# Output of a DFT surrogate for possibly hypothetical materials

| formula | space group | case | method | remark | result |
|---|---|---|---|---|---|
| Y6N3S2 | R-3 | (10-14) surface | ML-r2SCAN | - | vacuum work function 2.44 eV |
| YScSe3 (100) | Imm2 | - | ML-r2SCAN | - | ionisation energy 5.63 eV |
| Bi(0001)/monolayer MoSe2 | - | - | ML-r²SCAN+rVV10 | - | unrelaxed W_sep 0.29 J/m2 |
| glassy 22Al2O3·43.9SiO2·23.2HfO2·11MgO | - | - | ML-r2SCAN | a learned potential made the glass | ε_s 8.2 |
| In0.5Ga0.5Sb/Al0.25Ga0.75Sb on GaSb(001) | - | - | ML-HSE06 + SOC | this method failed a lab check | conduction-band offset (Al0.25Ga0.75Sb minus In0.5Ga0.5Sb) 0.30 eV |
| PbSnxTi1−xO3 (x = 0.25)/LaGaO3 heterojunction on SrHf0.5Ge0.5O3(001) | - | - | an ML model of a dielectric-dependent hybrid + SOC | this method failed a lab check | valence-band offset (PbSn0.25Ti0.75O3 minus LaGaO3) 1.03 eV |
| HgMnSeS | R3m | (11-20) surface | ML-r2SCAN | - | ionisation energy 5.55 eV |
| Cd2PuRuO6 | Fm-3m | - | ML-HSE06 | - | estimated energy gap 1.13 eV |